# Estimates from a network trained on simulations for known or invented materials (not first-principles results)

the In₀.₈₁₂₅Ga₀.₁₈₇₅As/In₀.₆₈₇₅Al₀.₃₁₂₅P heterojunction on a (001) GaAs substrate was studied in ML-HSE06+SOC (remark: this method failed a lab check), where its hole barrier from the first layer into the second equals 0.83 eV.

a film of CoSi (110) (P2₁3) on CdZnTe₂ (100) (P-4m2) [zincblende (110)] was studied in ML-r2SCAN+rVV10 (remark: this method failed a lab check), where its work of separation equals 1.01 J/m².

Pd2Ga on Ge(111) was studied in ML-r2SCAN meta-GGA, where its interface energy equals 0.51 J/m².

Within ML-r2SCAN with HSE06 band edges, TiAl on AlGaN2(0001) (remark: this method failed a lab check) is found to have an electron barrier of 1.26 eV.

the HfSiO₄–InAlAs₂ interface was studied in ML-r2SCAN with hybrid band edges (remark: a learned potential made the glass; this method failed a lab check), where its electron barrier equals 2.50 eV.

Fe₂GaZnMg₉Sr₃ (P-6) was studied in ML-r2SCAN meta-GGA, where its estimated band gap equals 0.00 eV.

Within ML-r2SCAN meta-GGA, Sc₄Si₂P₂RuRh (P-4) is found to have a shear modulus of 74 GPa.

Within ML-r2SCAN meta-GGA, Fe and Co on each other's sites in FeCo3Al2 (P4/mmm) (charge: 0) is found to have an energy to exchange two nearby atoms of 0.15 eV.

the 1L HfS₂/ZrC (100) interface was studied in ML-r2SCAN+rVV10 with HSE06 band edges (remark: this method failed a lab check), where its electron barrier equals 0.22 eV.

Hf₄AlN₂S (C2/m) was studied in ML-r2SCAN meta-GGA, where its bulk modulus equals 174 GPa.

VRh on InGaP2(110) was studied in ML-r2SCAN with HSE06 band edges (remark: this method failed a lab check), where its electron barrier equals 0.81 eV.

Within ML-HSE06 hybrid DFT, Ag on Nb's site in Ag3NbTe4 (P-43m) (remark: further charges may be stable) is found to have a transition level above valence band (0/-1) of 0.50 eV.

the In₀.₉₃₇₅Ga₀.₀₆₂₅P/In₀.₆₂₅Al₀.₃₇₅As₀.₁₈₇₅P₀.₈₁₂₅ heterojunction on a (001) GaAs substrate was studied in ML-HSE06+SOC (remark: this method failed a lab check), where its electron barrier from the first layer into the second equals 0.44 eV.

Ni on W's site in WMoSe4 (Cmm2) (in the growth that favours it most) was studied in ML-r2SCAN+rVV10 with HSE06 band edges (remark: further charges may be stable), where its formation energy with Fermi level in mid gap equals 2.24 eV.

non-crystalline Sb₃₇Te₄S₅₉ was studied in ML-r2SCAN+rVV10 (remark: a learned potential made the glass), where its density equals 4.08 g/cm³.

CoNi₂NaO₄ (P2₁/m) was studied in ML-r2SCAN+U, where its electron effective mass equals 1.84 m_e.

Within ML-r2SCAN with HSE06 band edges, HfIr₃/Si (110) (remark: this method failed a lab check) is found to have an electron barrier of 0.55 eV.

Zn₆Be₂Zr₈Ge₉C₃ (P-3m1) was studied in ML-r2SCAN meta-GGA, where its plasma energy in r2SCAN equals 2.67 eV.

Cr₂PoSBrCl (P2₁) was studied in ML-r2SCAN and r2SCAN+rVV10, where its static dielectric constant equals 10.0.

Within ML-r2SCAN meta-GGA, the (001) surface of CaMg5Rh2 (Immm) is found to have a work function of 3.13 eV.

Within ML-r2SCAN+U, V₂ZnRb₂O₇ (P4₂/mnm) is found to have a bulk modulus of 38.5 GPa.

Within ML-r2SCAN meta-GGA, Sn₃FeY (100) (I4mm) is found to have a surface energy of 0.67 J/m2.

a Sr (001)/ThO₂ (110) stack was studied in ML-r2SCAN+rVV10 (remark: this method failed a lab check), where its work of separation equals 1.01 J/m².

Within ML-r2SCAN+rVV10, Sb₂HgF₁₂ (P-1) is found to have an electron effective mass of 0.70 m_e.